These calculated values have been blurred a little, so none is exact.

Here the transition level above valence band (+3/+1) for a defect pair of W on the Hf site and N on the O site in monoclinic HfZrO4 (HZO) (Pc, monoclinic, ordered arrangement of the alloy atoms) (remark: a level of N_O–W_Hf may be missing) is given by approximate r2SCAN as about 0.47 eV.
In approximate HSE06, the transition level above valence band (0/-2) associated with a defect pair of an O-on-N antisite defect and C on the N site in sinoite (disilicon dinitride oxide) (remark: C_N–O_N(0) has rearranged away from the named sites) is about 5.35 eV.
In the approximate HSE06 description of a defect pair of Si on the B site and O on the N site in h-boron nitride (P6_3/mmc, hexagonal), the transition level above valence band (+1/0) is about 1.91 eV.
Q: What is the approximate r2SCAN transition level above valence band (+2/+1) for Al on Hf's site next to W on Hf's site in HfZrO4 (Pc, an ordered alloy)? A: 0.02 eV.
Estimated transition level above valence band (-2/-4) for C on O's site next to Ca on Zr's site in monoclinic ZrO2 (P21/c) (approximate PBE0): about 3.91 eV.
System: a defect pair of B on the C site and B on the C site in 4H-silicon carbide (P6_3mc, hexagonal) (remark: B_C–B_C(+4) may not be converged; at or just beyond a band edge in HSE06); functional: approximate HSE06; transition level above valence band (+4/+1): 0.5 eV.
The approximate HSE06 result for the transition level above valence band (+3/+2) of Mg on Si's site next to S on O's site in α-quartz SiO2 (P3221) (remark: Mg_Si–S_O(+3) has rearranged away from the named sites; Mg_Si–S_O(+3) may not be converged; the host may rearrange around Mg_Si–S_O(+3)) is about 0.3 eV.
With exchange and correlation described by approximate r2SCAN, the transition level above valence band (0/-1) for N on P's site next to O on P's site in zinc-blende GaP (F-43m) is about 0.9 eV.
As for a defect pair of N in an interstitial position and Sn on the Hf site in baddeleyite-type hafnium oxide, the transition level above valence band (+3/+2) with approximate HSE06 comes out at about 1.01 eV.
In approximate r2SCAN, the transition level above valence band (0/-1) associated with Hf on Ga's site next to Li on Ga's site in beta-Ga2O3 (C2/m) is about 0.72 eV.
The short answer is that the approximate HSE06 transition level above valence band (+1/0) for N on B's site next to N on B's site in h-BN (P63/mmc) is 1.39 eV.
We consider a defect pair of Se on a lattice site and Ga on a lattice site in Si (silicon), for which the approximate HSE06 transition level above valence band (+1/0) is about 0.73 eV.
